Estimates for ideal, clean interfaces

When P63/mmc PtSn(10-11) on Pm-3m CoAl(110) is calculated with surrogate r²SCAN+rVV10, the work of separation is 2.9 J/m².

We ran surrogate r²SCAN+rVV10 on P63/mmc C(0001) on F-43m NbFeSb(110) (remark: this method failed a lab check: work of separation) and found that its work of separation is 0.3 J/m².